Predictions of a model fitted to DFT (not simulated directly).

## K2SrPH (Cmcm)
ML-r2SCAN shifted to the HSE06 gap results
direct absorption onset at α = 1 μm⁻¹: 2.4 eV